# Predictions of a model fitted to DFT for known or invented materials (not simulated directly)

Calculations on Sc vacancy in Li2ScAsSe4 (P2/m) with ML-r2SCAN with HSE06 band edges (remark: further charges may be stable) yield a transition level above valence band (0/-1) of 0.11 eV.

Calculations on Na(110) on NaCl(110) (rock salt structure) with ML-r2SCAN+rVV10 (remark: this method failed a lab check) yield a work of separation of 0.30 J/m².

Calculations on SrPdIO6 (C2) with ML-r²SCAN yield a shear modulus of 39.5 GPa.

With ML-r²SCAN, we obtain for the Fe/ZnS(001) interface an interface energy of 3.34 J/m².

Calculations on Rb2KBa2W2O8(AsO4) (P-1) with ML-r²SCAN yield a static dielectric constant of 7.7.

With ML-r2SCAN+rVV10 with HSE06 band edges, we obtain for a film of CaSe(100) on BaSiO3(001) a valence offset (film less substrate) of 2.84 eV.

With ML-r²SCAN, we obtain for Ag3Y on an amorphous SiO2 substrate (remark: a learned potential made the glass) a unrelaxed work of separation of 1.16 J/m².

With ML-r²SCAN, we obtain for largely disordered CrHf on amorphous HfO2 (remark: a learned potential made the glass) a unrelaxed work of separation of 4.16 J/m².